compound, space group, method, remark, result
In1 Lu1 O3, Pnma, ML-hybrid DFT (HSE06), -, high-frequency dielectric constant 4.1
Au8 Mg3 Sb40 Ti21, Pmmn, ML-DFT (r2SCAN), without LO-TO splitting, ω_max(Γ) 275 cm^-1